Rough figures, taken from calculations and perturbed at random

When a complex of an extra F atom between lattice sites and one O atom in place of a host C atom at nearest-neighbour separation in 4H-SiC is calculated with approximate HSE06, the binding energy of the pair in charge state 0 is 2.28 eV.

When W on the In sublattice as a nearest neighbour of one O atom in an interstitial position in InGaZnO4 (space group P2/m) (an ordered alloy) is calculated with approximate HSE06 (remark: W_In(+3) may not be converged), the binding energy associated with W_In(+3) + O_i(0) → W_In–O_i(+3) is 0.56 eV.

We ran approximate HSE06 on a complex of Mg on the Ga site and an extra, interstitial Li atom in wurtzite GaN and found that its binding energy (positive if they attract) (Mg_Ga(-1) + Li_i(+1) → Mg_Ga–Li_i(0)) is 0.59 eV.

We ran approximate HSE06 on the nearest-neighbour pair of a single Ga atom replacing Si and Pt occupying one Si site in diamond cubic Si (space group Fd-3m) and found that its charge-conserving binding energy for Ga_Si(-1) + Pt_Si(0) → Ga_Si–Pt_Si(-1) is 0.59 eV.

When C on O's site next to Cl on O's site in monoclinic ZrO2 (space group P21/c) is calculated with approximate HSE06 (remark: a level of C_O–Cl_O may be missing), the binding energy of the pair in charge state -1 is 1.08 eV.

We ran approximate r2SCAN on interstitially diffusing He in the 0 charge state in anatase TiO2 and found that its migration barrier (in all three dimensions) is 0.14 eV.

We ran approximate r2SCAN on Sn_int in the +4 charge state in bixbyite In2O3 (remark: In r2SCAN a form with the displaced host atom further from the guest, or the host further rearranged, lies up to 0.9 eV below the lowest compact form; The r2SCAN search in 320 sites also met a path whose top is at only about 1.4 eV; The lowest form's or the saddle's largest moves, in the smaller cell and then in HSE06, add up to over 0.8 Å, so HSE06's value is less sure) and found that its migration barrier (in all three dimensions) is 1.52 eV.

When a nearest-neighbor pair of a Zn atom occupying an Al site and S substituting for N in wurtzite AlN is calculated with approximate HSE06 (remark: at or just beyond a band edge in HSE06), the E_C − ε(0/-1) is -0.26 eV.

We ran approximate HSE06 on the 1NN complex of the Si_Hf substitutional defect with interstitial H in polar orthorhombic HfO2 and found that its position of the +1/-1 level above the VBM is 3.64 eV.

We ran approximate HSE06 on the first-neighbour pair formed by the W_Hf substitutional defect and a vacancy on the Zr sublattice in HfZrO4 (space group Pc) (an ordered alloy) (remark: v_Zr(0) can rearrange into a lower defect; the host may rearrange around v_Zr(0); v_Zr can rearrange into a lower defect; a level of W_Hf–v_Zr may be missing) and found that its binding energy (positive if they attract) (between neutral defects) is 4.25 eV.

We ran approximate HSE06 on the S-on-As substitution and a single Te atom replacing As on neighbouring sites in zinc-blende GaAs (remark: the host may rearrange around S_As–Te_As(0)) and found that its binding energy (attraction positive) for S_As(+1) + Te_As(+1) + 2 e⁻ → S_As–Te_As(0) is 0.08 eV.

When Ge occupying one Si site adjacent to substitutional O on the N site in β-Si3N4 is calculated with approximate HSE06 (remark: the host may rearrange around O_N(0)), the neutral complex dissociation energy is 1.08 eV.